In place of calculations or measurements, all entries below give a machine-learned model's estimate of what the named method would yield. Some random noise has been added.

For the minimum segregation energy (interface minus semiconductor interior, at the most favourable site) for an extra titanium atom between lattice sites in the interfacial region of Ni3Ge/Si(001) (remark: an idealized interface), the surrogate r2SCAN value is -1.8 eV.
Result for a complex of Al-site Na and an interstitial vanadium atom in rhombohedral lanthanum aluminium oxide (R-3c, No. 167), surrogate HSE06 level, binding energy of the complex (positive means attraction) for neutral defects: about 5.4 eV.
Surrogate HSE06 | the Ca–S complex (Ca(Al)–Sᵢ) in alpha-alumina (R3̄c) | pair binding energy for neutral pair from neutral constituents (> 0 is attractive) | 1.74 eV
Turning to the Mo/Si(110) interface with indium at a site normally held by Si (remark: an idealized interface), the surrogate r2SCAN dopant segregation energy (positive if the dopant prefers the semiconductor interior to every interface site) amounts to -0.8 eV.
Based on surrogate HSE06, the binding energy (positive if they attract) (between neutral defects) for the Sb-Sb pair (Sb_Al–Sb_O) in theta-Al2O3 is estimated at 4.24 eV.
Modelling a complex of gold substituting for germanium and niobium substituting for silicon in zincblende SiGe (atomically ordered alloy) with surrogate HSE06, one finds that the complex binding energy (positive means attraction) for neutral pair from neutral constituents is 1.54 eV.
As for Cu(001)/MgB2(10-11) with nitrogen at 1/2 monolayer coverage between film and substrate (remark: this method has passed no lab check, and failed one on pairs that react), the interfacial work of separation with surrogate r2SCAN+rVV10 comes out at 1.65 J/m2.
For the relaxed film-substrate work of separation for a layer of Mo(110) on a substrate of Mo-terminated SrMoO3(001) with 6.4 atoms of fluorine per square nanometre sandwiched between them (remark: not checked against measurements), the surrogate r2SCAN value is about 0.9 J/m2.
In surrogate r2SCAN, the relaxed separation energy per unit area associated with the interface between K(110) and TiN(110) containing a sheet density of 4.4e14 nitrogen atoms per cm² (remark: not checked against measurements) is 1.5 J/m2.
For a film of Pt3Sn(111) on O-terminated PdCoO2(0001) with 7.9e14 atoms/cm² of aluminum at the interface (remark: this method has passed no lab check, and failed one on pairs that react), surrogate r2SCAN+rVV10 gives the work of separation (relaxed, with the impurity staying on whichever surface gives the lower energy) as 4.2 J/m2.
Based on surrogate r2SCAN, the relaxed work of separation (impurity left on the energetically preferred surface) for N-terminated ε-TaN-type TaN(11-21) covered first with chlorine at 1/2 monolayer coverage and then with Na(110) (remark: not checked against measurements) is estimated at 1.14 J/m2.
For a system consisting of TiAl(101)/TaB(111) with carbon impurities at 8.6e14 cm⁻² between film and substrate (remark: this method has passed no lab check, and failed one on pairs that react), the surrogate r2SCAN+rVV10 relaxed work of separation (cost per unit area of detaching the film, with the impurity on the more favourable face) is 3.6 J/m2.
Modelling an interface holding oxygen at 0.60 monolayer coverage between Au(111) and MgWO4(010) (remark: not checked against measurements) with surrogate r2SCAN, one finds that the interfacial work of separation is about 0.1 J/m2.
With surrogate r2SCAN, the relaxed separation work (lower of the values for leaving the impurity on the film or on the substrate) for the Ta(110)/WSi2(101) interface with a sheet density of 1.2e15 oxygen atoms per cm² (remark: not checked against measurements) is 0.5 J/m2.
Evaluating the segregation energy (final minus initial energy as the dopant leaves the semiconductor interior for the best interface site) for one sulfur atom in place of a host Ge atom at the interface of YB2 (relaxed from COD 1510853) on Ge(001) (remark: an idealized interface) with surrogate r2SCAN gives -4.06 eV.
For Os(0001)/tetragonal zirconia-type HfO2(101) with 0.86 ML of sulfur between film and substrate (remark: not checked against measurements), the surrogate r2SCAN work of separation (relaxed separated slabs minus the joined interface, per unit area, with the impurity on its preferred side) is about 0.01 J/m2.
For the Mg-Sc pair (Mg_Si–Sc_Si) in diamond cubic elemental silicon, surrogate HSE06 gives the association energy (isolated defects minus complex) for neutral defects as about 2.02 eV.
Based on surrogate r2SCAN+rVV10, the work of separation (relaxed, with the impurity staying on whichever surface gives the lower energy) for the Hf(0001)/polar orthorhombic hafnia-type ZrO2(210) stack with a sheet density of 1.4e15 phosphorus atoms per cm² between the layers (remark: this method failed a lab check: a work of adhesion's change between two substrates) is estimated at 0.64 J/m2.
